Estimates for ideal, clean interfaces

1. I-42d CdSnAs2(100) on Fd-3m ZnGa2O4(100): ML-predicted r2SCAN+rVV10 work of separation W_sep 1.38 J/m^2